{"compound": "Pd/Ga2AsP(001)", "method": "ML-DFT-r2SCAN", "interface energy [J/m²]": -1.5}
{"compound": "amorphous In2O3-HfO2-Ga2O3-SiO2 (molar ratio 43.6:43.6:6.8:6)", "method": "ML-DFT-r2SCAN", "remark": "a learned potential made the glass", "static dielectric constant": 16}
{"compound": "RbErS2(10-11)/BaH2(100)", "method": "ML-r2SCAN+rVV10", "remark": "this method failed a lab check", "work of separation [J/m²]": 0.6}
{"compound": "Ca5Ag2Au", "space_group": "P21/m", "method": "ML-DFT-r2SCAN", "estimated band gap [eV]": 0.0}
{"compound": "amorphous As69Se18Ga13", "method": "ML-DFT-r2SCAN", "remark": "a learned potential made the glass", "static dielectric constant": 16}
{"compound": "fergusonite TbNbO4", "system": "Nb on the Tb site (NbTb)", "method": "ML-r2SCAN with HSE06 band edges", "remark": "further charges may be stable; 4f levels left out", "transition level above valence band (0/-1) [eV]": 4.6}
{"compound": "MoSi2(110)/WSe2(0001), fit 2", "method": "ML-r2SCAN+rVV10", "remark": "this method failed a lab check", "work of separation [J/m²]": 0.6}
{"compound": "amorphous Si0.88Y0.12O1.69N0.17", "method": "ML-DFT-r2SCAN", "remark": "a learned potential made the glass", "formation energy [eV/atom]": -2.8}
{"compound": "crystalline Hf3Nb gate on a-Al2O3, interfacial oxygen 7 nm⁻²", "method": "ML-DFT-r2SCAN", "remark": "a learned potential made the glass; this method failed a lab check", "effective work function [eV]": 3.5}
{"compound": "P6/mmm YGa2(0001) on Pbca ZnAs(001)", "method": "ML-r2SCAN+rVV10 with HSE06 band edges", "remark": "this method failed a lab check", "electron barrier [eV]": 0.6}
{"compound": "CaSnO3/La0.5Y0.5ScO3 heterojunction grown on La0.5Y0.5ScO3(001)", "method": "an ML model of a dielectric-dependent hybrid + spin-orbit coupling", "remark": "this method failed a lab check", "electron barrier from the first layer into the second [eV]": 2.4}
{"compound": "NaTaO3/BaZr0.25Sn0.75O3 on LaScO3(001)", "method": "an ML model of a dielectric-dependent hybrid + spin-orbit coupling", "remark": "this method failed a lab check", "electron barrier from the first layer into the second [eV]": 0.6}